Estimates for ideal, clean interfaces

Crystal  Theory  Remark  Work of separation [J/m²]
R-3 La4Ti3O12(0001) on P4/nmm BiOBr(001)  ML-estimated r2SCAN+rVV10  -  0.36
Ba2Bi2O5(10-1) on top of GaSb(111)B  ML-estimated r2SCAN+rVV10  -  0.91
HfSi2(010) on top of Ti3O(10-11)  ML-estimated r2SCAN+rVV10  -  4.42
W5Si3(100) on top of Nb5Se4(100)  ML-estimated r2SCAN+rVV10  -  1.89
CaTe(100) on top of ZrS2(0001)  ML-estimated r2SCAN+rVV10  -  0.34
Imma BaAg2(011) on I4/mmm NbGa3(101)  ML-estimated r2SCAN+rVV10  -  1.67
P6/mmm LaGa2(10-12) on Fd-3m LaMg2(110)  ML-estimated r2SCAN+rVV10  -  2.17
Mo3Si(100) on top of Ni3Si(100)  ML-estimated r2SCAN+rVV10  -  5.39
Mo(110)/N-terminated ε-TaN-structured TaN(11−21)  ML-estimated r2SCAN+rVV10  this method has passed no lab check, and failed one on pairs that react  3.77
CoGe(110) on top of Pd7Se2(001)  ML-estimated r2SCAN+rVV10  -  2.87
IrAs3(100) on top of InAs(100)  ML-estimated r2SCAN+rVV10  -  1.72
V3Si(110) on top of LaCuOSe(102)  ML-estimated r2SCAN+rVV10  this method failed a lab check: work of separation  2.62
I4/mcm Nb5Si3(100) on Fd-3m LuRh2(100)  ML-estimated r2SCAN+rVV10  -  4.39
Rh2P(111) on top of GaAs(111)A  ML-estimated r2SCAN+rVV10  this method failed a lab check: work of separation  1.86
HfIr3(111) on top of Na(110)  ML-estimated r2SCAN+rVV10  -  1.65
ZrRh3(110) on top of KNbO3(010)  ML-estimated r2SCAN+rVV10  this method failed a lab check: work of separation  1.86
LaOCl(001) on top of CaHI(001)  ML-estimated r2SCAN+rVV10  -  0.35
Mg(10-10) on top of Sr3P2O8(0001)  ML-estimated r2SCAN+rVV10  this method failed a lab check: work of separation  0.41
Re(0001) on top of Li2AgSb(110)  ML-estimated r2SCAN+rVV10  this method failed a lab check: work of separation  2.21
ZrB2(11-20) on top of HfGe2(010)  ML-estimated r2SCAN+rVV10  -  3.25
LiGa(100) on top of HfIr3(100)  ML-estimated r2SCAN+rVV10  -  4.08
K2Se(110) on top of SnNb2O6(100)  ML-estimated r2SCAN+rVV10  -  0.8
InAs(100) on top of CuInSe2(110)  ML-estimated r2SCAN+rVV10  -  0.71
I4/mmm WSi2(001) on Fm-3m PbSe(111)  ML-estimated r2SCAN+rVV10  this method failed a lab check: work of separation  0.73
P63/mmc V2AlC(0001) on P63mc PbI2(0001)  ML-estimated r2SCAN+rVV10  this method failed a lab check: work of separation  1.25
P41212 SiO2(101) on Fddd RuGa2(010)  ML-estimated r2SCAN+rVV10  -  2.14
Ag3Sn(001) on top of bcc W(111)  ML-estimated r2SCAN+rVV10  -  3.1
RbN3(001) on top of tetragonal GeO2(100)  ML-estimated r2SCAN+rVV10  -  0.68
K2S3(110) on top of As2Te3(001)  ML-estimated r2SCAN+rVV10  -  0.31
ThN(111) on top of KNO3(11-20)  ML-estimated r2SCAN+rVV10  this method failed a lab check: work of separation  5.93
In(101) on top of V5Si3(110)  ML-estimated r2SCAN+rVV10  -  2.52
LaB6(111) on top of V2GaC(0001)  ML-estimated r2SCAN+rVV10  -  4.02